Rough figures, taken from calculations and perturbed at random

Within approximate HSE06, N on O's site next to P on Si's site in hafnon, HfSiO4 is found to have a binding energy when E_F lies at mid-gap of 0.61 eV. Within approximate HSE06, Al on Sc's site next to a vacancy of O in bixbyite Sc2O3 is found to have a complex binding energy, Al_Sc(0) + v_O(+1) → Al_Sc–v_O(+1) of 0.33 eV. C occupying one Si site immediately neighbouring the V_O defect in α-quartz SiO2 was studied in approximate HSE06 (remark: C_Si–v_O(+2) may not be converged), where its energy lowering upon pairing, C_Si(0) + v_O(+2) → C_Si–v_O(+2) equals 3.68 eV. Within approximate HSE06, the first-neighbour pair formed by H at an interstitial site and a vacancy on the N sublattice in Si2N2O [Cmc21] (remark: v_N–H_i(0) can rearrange into a lower defect; v_N–H_i can rearrange into a lower defect; v_N(0) can rearrange into a lower defect; v_N can rearrange into a lower defect) is found to have a binding energy for all-neutral constituents of 2.97 eV. Diffusing Br interstitials carrying total charge -1 in InGaZnO4 [P2/m] (ordered crystalline) was studied in approximate HSE06 (remark: r2SCAN's barrier changed by -0.40 eV from the smaller supercell to the larger, so it may not be converged in the cell's size; In r2SCAN another form that isn't compact lies up to 0.2 eV below the one that the barrier counts from), where its migration enthalpy (along [0 1 0]) equals 0.94 eV. Within approximate HSE06, N occupying one P site directly beside one S atom in place of a host P atom in zinc-blende InP is found to have a fixed-charge binding energy (q = +1) of 0.16 eV. Within approximate HSE06, interstitial B [+3] in ZrO2 (monoclinic) is found to have a migration enthalpy (along [0 0 1]) of 1.24 eV. The Ga_Al-Si_Al pair in α-Al2O3 [R-3c] was studied in approximate HSE06 (remark: some electrons of Ga_Al–Si_Al(-3) may be the host's own; some electrons of Ga_Al(-2) may be the host's own), where its complex binding energy for total charge -3 equals 0.5 eV. Within approximate HSE06, migration of interstitial K in WS2 [P63/mmc] (bulk 2H, charge +1) (remark: r2SCAN's barrier changed by -0.36 eV from the smaller supercell to the larger, so it may not be converged in the cell's size) is found to have a migration barrier (within the (0 0 1) plane) of 1.13 eV. Within approximate HSE06, the V_O-V_O pair in zircon, ZrSiO4 is found to have a transition level above valence band (+1/0) of 4.34 eV. The P_Si-V_Si pair in silicon was studied in approximate HSE06 (remark: the host may rearrange around v_Si(-2)), where its energy gain upon P_Si(+1) + v_Si(-2) → P_Si–v_Si(-1) equals 1.55 eV. Bi on Ge's site next to interstitial O in germanium was studied in approximate HSE06, where its charge-neutral pair binding energy equals 0.07 eV.